Estimates, from a fitted model

Columns: ML-estimated bulk modulus [GPa]; ML-estimated enthalpy of formation ΔH_f [eV per atom]; ML-estimated shear modulus [GPa]; ML-estimated linear thermal expansion coefficient [10⁻⁶/K]
Ca3Pr2(SiO4)3: 122, -3.54, 61, 9.7
BaPtSb3 (Pbcm): 73, -0.77, 29, 13.8
NiP4: 121, -0.31, 76, 8.7
Co4Nb2Eu3O12: 138, -2.53, 61, 9.5
Cu4Si2O7(OH)2: 81, -1.69, 39, 7.8
MoInZr: 131, -0.28, 66, 8.4
CoIn3HS6: 46.8, -0.61, 22, 13.3
TmSbS4: 45.0, -1.05, 22, 11.6
Rh2BaS4: 77, -1.04, 31, 10.5
CuTi2Y2SrO9: 152, -3.23, 77, 9.7
NaMg2BaF7 (Fd-3m): 69, -3.82, 36, 20.1
TaPCo2O8 (No. 136): 125, -2.16, 68, 5.9
Ru10Mo3Ga2Li: 249, -0.08, 100, 8.5
Na4Ba3Sb4: 28.3, -0.87, 18, 21.9
CaS2O5: 24.8, -1.97, 13, 20.3
TbRh2In: 141, -0.77, 51, 11.3
TiBa2CS6: 32.4, -1.46, 16, 22.3
Ga4S3: 42.4, -0.71, 28, 13.2
Nb5GeAs3O21: 83, -2.28, 48, 5.6
Sn2CaK2O6: 93, -2.24, 50, 11.6
Mn3O7Sb: 163, -1.89, 76, 7.7
NaCo4Sb12: 90, -0.16, 49, 13.2
AsSn2I5: 16.7, -0.40, 9, 26.3
Yb4La2O9: 137, -3.77, 64, 9.2
CeMn0.94Fe0.06PO: 88, -2.17, 41, 13.4
LaFeAsO0.96F0.04: 87, -2.01, 45, 14.0
CrI3O9: 42.3, -0.66, 25, 20.4
KAgS: 32.6, -0.79, 16, 26.9
SnAgSm: 69, -0.62, 41, 14.3
ZrAsMn: 119, -0.89, 76, 11.6
Ag0.9Ni0.1 (Fm-3m): 110, 0.05, 35, 17.8
Y5Si2NO14: 139, -3.36, 57, 7.9